Every entry in this file is a machine-learned estimate of what the listed functional would return, not a calculated or measured result. Some random noise has been added.

Q: What is the ML-estimated HSE Eb (positive means attraction) for neutral pair from neutral constituents for a defect pair of an interstitial palladium atom and an interstitial sulfur atom (Pd_i–S_i) in Si? A: 0.44 eV.
Within ML-estimated HSE, the E_bind for neutral pair from neutral constituents (positive if bound) for F on Si's site next to Se on Ge's site in zinc-blende SiGe (F-43m, an ordered alloy) comes to 2.1 eV.
Density functional theory with ML-estimated HSE puts the complex binding energy for neutral pair from neutral constituents (positive = bound) for the Cu–Mn complex (Cu(Si)–Mn(Si)) in elemental silicon at 0.6 eV.
The ML-estimated HSE total binding energy (energy released on assembling the neutral cluster from isolated neutral defects) for the dopant-decorated vacancy Al2Se2V in Si is about 7.5 eV.
Based on ML-estimated HSE, the complex binding energy (neutral defects, positive = bound) for the strontium–yttrium complex (Sr(Ge)–Y(Ge)) in zinc-blende GeSi (an ordered alloy) is estimated at 1.24 eV.
